- RbLaSe₂(11-20) (R-3m) grown on ZnGeAs₂(110) (I-42d): ML-r²SCAN+rVV10 (remark: this method failed a lab check) separation work 0.55 J/m²
- Hf₂N₂S(0001) (P-3m1) grown on ZrO₂(111) (Fm-3m): ML-r²SCAN+rVV10 (remark: this method failed a lab check) separation work 2.35 J/m²
- Th₃P₄(110) (I-43d) grown on Ca₃SiO(100) (Pnma), coincidence cell 2: ML-r²SCAN+rVV10 (remark: this method failed a lab check) separation work 1.38 J/m²
- Pt₂B(0001) (P6₃/mmc) grown on CuGaO₂(01-12) (R-3m): ML-r²SCAN+rVV10 (remark: this method failed a lab check) separation work 1.57 J/m²
- RhTe(10-10) (P6₃/mmc) grown on SrSb₂O₆(10-11) (P-31m): ML-r²SCAN+rVV10 (remark: this method failed a lab check) separation work 0.48 J/m²
- RbF(100) (Fm-3m) grown on CaGeN₂(001) (I-42d): ML-r²SCAN+rVV10 (remark: this method failed a lab check) separation work 0.62 J/m²
- Pnma NaMgF3(101) on P-3m1 PtSe2(0001): ML-r²SCAN+rVV10 (remark: this method failed a lab check) separation work 0.35 J/m²
- IrF₃(10-11) (R-3c) grown on Sb₂Se₃(101) (Pnma): ML-r²SCAN+rVV10 (remark: this method failed a lab check) separation work 1.53 J/m²
- ZnGeN₂(010) (Pna2₁) grown on BaMgF₄(010) (Cmc2₁): ML-r²SCAN+rVV10 (remark: this method failed a lab check) separation work 0.77 J/m²
- GaGeTe(0001) (R-3m) grown on Al₅C₃N(0001) (P6₃/mmc): ML-r²SCAN+rVV10 (remark: this method failed a lab check) separation work 0.33 J/m²
- VIr₃(111) (Pm-3m) grown on ZrS₃(001) (P2₁/m): ML-r²SCAN+rVV10 (remark: this method failed a lab check) separation work 2.06 J/m²
- ZnS(100) (F-43m) grown on PbBr₂(001) (Pnma): ML-r²SCAN+rVV10 (remark: this method failed a lab check) separation work 0.51 J/m²
- Fm-3m BaO(100) on R-3m SrCN2(01-12): ML-r²SCAN+rVV10 (remark: this method failed a lab check) separation work 0.56 J/m²
- Cs₂O(0001) (R-3m) grown on Ca₂Ta₂O₇(100) (Fd-3m): ML-r²SCAN+rVV10 (remark: this method failed a lab check) separation work 0.63 J/m²
- Im-3m Cs(100) on Im-3m Ir3Ge7(100): ML-r²SCAN+rVV10 (remark: this method failed a lab check) separation work 1.19 J/m²
- NbAs(001) (I4₁md) grown on AgAlS₂(101) (I-42d): ML-r²SCAN+rVV10 (remark: this method failed a lab check) separation work 2.34 J/m²
- P-4m2 CdZnTe2(112) [zincblende (110)] on Fd-3m ZrW2(110): ML-r²SCAN+rVV10 (remark: this method failed a lab check) separation work 2.58 J/m²
- V₃B₂(100) (P4/mbm) grown on TiN(100) (Fm-3m): ML-r²SCAN+rVV10 (remark: this method failed a lab check) separation work 3.59 J/m²
- P63/mmc WS2(0001) on P-3m1 ZrSe2(0001): ML-r²SCAN+rVV10 (remark: this method failed a lab check) separation work 0.28 J/m²
- NiSb₂(010) (Pnnm) grown on Ge₂Sb₂Te₅(0001) (P-3m1): ML-r²SCAN+rVV10 (remark: this method failed a lab check) separation work 0.39 J/m²
- TaRu(101) (P4/mmm) grown on Pd₃S(001) (Cmcm): ML-r²SCAN+rVV10 (remark: this method failed a lab check) separation work 3.79 J/m²
- ScPd₃(111) (Pm-3m) grown on Zr₃O(11-23) (R-3c): ML-r²SCAN+rVV10 (remark: this method failed a lab check) separation work 3.72 J/m²
- I4/mmm KrF2(101) on Pm-3m BaSnO3(110): ML-r²SCAN+rVV10 (remark: this method failed a lab check) separation work 1.68 J/m²
- Fm-3m TaC(100) on Fm-3m PbS(100): ML-r²SCAN+rVV10 (remark: this method failed a lab check) separation work 0.93 J/m²
- MgO(100) (Fm-3m) grown on Al₂O₃(01-12) (R-3c), coincidence cell 2: ML-r²SCAN+rVV10 (remark: this method failed a lab check) separation work 1.70 J/m²
- Ta₅Si₃(211) (I4/mcm) grown on ScPt(110) (Pm-3m): ML-r²SCAN+rVV10 (remark: this method failed a lab check) separation work 3.32 J/m²
- YSi₂(10-10) (P6/mmm) grown on Nb₂Se₃(10-1) (P2₁/m): ML-r²SCAN+rVV10 (remark: this method failed a lab check) separation work 0.62 J/m²
- YSi₂(001) (I4₁/amd) grown on Si(100) (Fd-3m), coincidence cell 2: ML-r²SCAN+rVV10 (remark: this method failed a lab check) separation work 2.12 J/m²
- Re(0001) (P6₃/mmc) grown on WSe₂(0001) (P6₃/mmc): ML-r²SCAN+rVV10 (remark: this method failed a lab check) separation work 1.17 J/m²
- P-3m1 HfS2(0001) on I4/mcm Co2B(110): ML-r²SCAN+rVV10 (remark: this method failed a lab check) separation work 1.64 J/m²
- Ag(111) (Fm-3m) grown on Cu₃TaTe₄(110) (P-43m): ML-r²SCAN+rVV10 (remark: this method failed a lab check) separation work 0.95 J/m²
- TiO₂(101) (P4₂/mnm) grown on MgSiN₂(010) (Pna2₁): ML-r²SCAN+rVV10 (remark: this method failed a lab check) separation work 2.76 J/m²